# ML estimates for possibly hypothetical materials (not first-principles results)

ML-r2SCAN+rVV10 gives the (11-20) surface of HfTiGeC2 (P3m1) a work function Φ of 4.0 eV. ML-r2SCAN predicts that the interface between Mo3Si and CdTe(110) has a γ_int of 1.8 J/m2. ML-HSE06 gives LaO(O2) (C2/m) an estimated band gap of 2.1 eV. ML-r2SCAN+rVV10 gives AgMg(110) on NbB(111) (CrB structure) (remark: this method failed a lab check) an ideal work of separation of 2.6 J/m2. ML-r2SCAN+rVV10 with HSE06 band edges gives I-42d ZnGeAs2(101) deposited on P-4m2 Ga2AsP(001) [zincblende (100)] a valence band lineup (ZnGeAs2 measured from Ga2AsP) of 0.1 eV. an ML model of a dielectric-dependent hybrid with spin–orbit coupling predicts that SrZr0.75Sn0.25O3/PbTiO3 on KTaO3(001) (remark: this method failed a lab check) has a conduction band lineup (PbTiO3 measured from SrZr0.75Sn0.25O3) of -2.4 eV. ML-r2SCAN+rVV10 gives Pmc21 AlInN2(010) [wurtzite (10-10)] on top of P41212 SiO2(101), coincidence cell 3 (remark: this method failed a lab check) an ideal work of separation of 2.3 J/m2. ML-r2SCAN+rVV10 predicts that P6/mmm TaB2(10-11) on top of Fm-3m Cu(100), coincidence cell 4 (remark: this method failed a lab check) has an ideal work of separation of 3.1 J/m2. ML-HSE06 gives orthorhombic Ba3SrY2Tl2S10 (No. 69) an estimated band gap of 1.7 eV. ML-r2SCAN+rVV10 predicts that scheelite-type PbWO4(001) with an Ag(111) overlayer (remark: this method failed a lab check) has an ideal work of separation of 0.5 J/m2. ML-r2SCAN+rVV10 with HSE06 band edges gives Pm-3m Sc3InN(111) on P63/mmc MoSe2(0001) (remark: this method failed a lab check) a Schottky barrier to the conduction band of 0.5 eV. ML-r2SCAN gives hexagonal Ca3C3Se (No. 187) (remark: without LO-TO splitting) a highest Γ-point phonon frequency of 1727 cm⁻¹. ML-r2SCAN on a learned potential's paths predicts that fluorine hopping between interstitial positions in tetragonal KTl2PaF8 (No. 119) (ion charge: -1, path: the easiest) has a migration energy ΔEm of 0.4 eV. ML-r2SCAN with HSE06 band edges predicts that magnesium incorporated on the beryllium sublattice in monoclinic LiBeN (No. 14) (in the growth that favours it most) (remark: further charges may be stable) has a formation energy for EF in the middle of the band gap of 1.1 eV. ML-r2SCAN+rVV10 predicts that hexagonal RhNbMoO7 (No. 186) has an E_f of -2.0 eV atom⁻¹. ML-r2SCAN gives tetragonal MnNi12Pd3 (No. 123) an estimated band gap of 0.0 eV. ML-r2SCAN predicts that triclinic Sb2Si2O7 (No. 2) has a high-frequency relative permittivity of 3.4. ML-r2SCAN+rVV10 gives amorphous Ta70Zr24Pb6 oxide (remark: a learned potential made the glass) a formation energy per atom of -3.1 eV atom⁻¹. ML-r2SCAN gives monoclinic Sr2Pb(OH)8 (No. 14) a static dielectric constant κ of 9. ML-r2SCAN gives the phosphorus–cobalt anti-site defect pair in orthorhombic cobalt diphosphide (No. 36) (charge: 0) an energy cost of swapping two nearby atoms of 4.2 eV. ML-r2SCAN+rVV10 predicts that 1L-MoSSe (S side down) on a Ta2Se electrode has a work per unit area to rigidly separate the interface of 0.4 J/m2. ML-r2SCAN predicts that AuZrPdZn (I4/mmm) has an estimated band gap of 0.0 eV. ML-r2SCAN gives a monoclinic Y3Ti2N4(101) slab (No. 12) a surface energy of 1.4 J/m2. an ML model of a dielectric-dependent hybrid with spin–orbit coupling predicts that a BaxPb1−xTiO3 (x = 0.5)/BaZrxGe1−xO3 (x = 0.75) heterostructure (substrate: PbHf0.75Sn0.25O3(001)) (remark: this method failed a lab check) has a conduction band lineup (BaZr0.75Ge0.25O3 measured from Ba0.5Pb0.5TiO3) of 1.8 eV.